Machine-learning estimates, not calculations

estimated r2SCAN+rVV10 predicts that a Ni2B (110) (I4/mcm)/LaSe (100) (Fm-3m) stack has a work of separation of 2.34 J/m².